Rough figures, taken from calculations and perturbed at random

According to approximate HSE06, the N–N complex (NO–NO) in zircon-type hafnium silicate has a transition level ε(+/0) measured from the VBM of 2.66 eV.